Machine-learning estimates, not calculations

ML-predicted HSE06 gives Ag on C's site next to interstitial Mn in 4H-SiC [P63mc] a binding energy (Ag_C[-] + Mn_i[+] ⇌ (Ag_C-Mn_i)[0], isolated defects minus complex) of 2.65 eV.

surrogate HSE06 predicts that P on O's site next to Zr on Zn's site in wurtzite ZnO [P63mc] (remark: shallow levels aren't counted) has an E(3+/2+) - E_VBM of 0.16 eV.

ML-r2SCAN gives scandium interstitial migration in bulk 2H-Se2W (triply positive) a migration barrier of 1.32 eV.

ML-predicted HSE06 gives an indium–aluminum defect pair (In_Ga–Al_Ga) in AsGa a binding energy (Al_Ga[0] + In_Ga[0] ⇌ (Al_Ga-In_Ga)[0], isolated defects minus complex) of -0.01 eV.

ML-predicted HSE06 gives F on O's site next to interstitial N in HfZrO4 [Pc] (an ordered alloy) a binding energy (F_O[-] + N_i[-] ⇌ (F_O-N_i)[2-], isolated defects minus complex) of 0.95 eV.

ML-estimated HSE06 gives Cu on Si's site next to interstitial O in α-quartz SiO2 [P3221] a binding energy (Cu_Si[-] + O_i[0] ⇌ (Cu_Si-O_i)[-], isolated defects minus complex) of 2.14 eV.

estimated HSE06 predicts that an iodine–germanium defect pair (I_N–Ge_Al) in AlN has a binding energy (Fermi level at the conduction band minimum, isolated defects minus complex) of 1.35 eV.

estimated HSE06 predicts that a potassium–zinc defect pair (K_i–Zn_Ga) in beta-Ga2O3 (remark: shallow levels aren't counted) has an E(2+/+) - E_VBM of 0.38 eV.